{"compound": "Ba6Mg18ZnIn2CuRh2(001) surface", "space_group": "P-42m", "method": "ML-r2SCAN meta-GGA", "surface energy σ [J m⁻²]": 0.52}
{"compound": "TaGaB(010) surface", "space_group": "Cmcm", "method": "ML-r2SCAN meta-GGA", "surface energy σ [J m⁻²]": 1.18}
{"compound": "SrInAlTe4(111) surface", "space_group": "P4/nbm", "method": "ML-r2SCAN+rVV10", "surface energy σ [J m⁻²]": 0.44}
{"compound": "YbMn4MoO9(10-11) surface", "space_group": "P63/mmc", "method": "ML-r2SCAN+U", "surface energy σ [J m⁻²]": 1.13}